Surrogate-model predictions

crystal, functional, remark, work of separation [J/m^2]
film of hexagonal Ti(10-11) on anti-PbCl2-type Cs2S(100), ML-r²SCAN+rVV10, this method failed a lab check: work of separation, 0.8
Fm-3m LaMg3(111) on Fm-3m Cu(110), ML-r²SCAN+rVV10, -, 2.7